# Surrogate-model predictions

compound  space group  method  estimated E_gap [eV]
orthorhombic SnY  Cmcm  ML-r²SCAN  0.00
monoclinic O5Ru2Zr  C2/m  ML-r²SCAN  0.00